Neural-network predictions for possibly hypothetical materials (not simulated directly).

Q: What does ML-DFT (r2SCAN) give for RbLiN$_{2}$H$_{4}$ (space group P6$_{2}$22, hexagonal)?
A: The r2SCAN gap without the coupling is 2.77 eV.

Task: estimate the ML-DFT (r2SCAN) result for In$_{7}$Ag$_{5}$ (space group C2/m, monoclinic).
Answer: reflectance (650 nm) 82.4 %

Task: estimate the ML-r²SCAN + SOC result for MgAg$_{2}$Cl$_{4}$ (space group I-42m, tetragonal).
Answer: r2SCAN gap with the coupling 2.83 eV

Q: What does ML-DFT (r2SCAN) give for YZrCrNi (space group Cm)?
A: The Debye temperature is 293 K.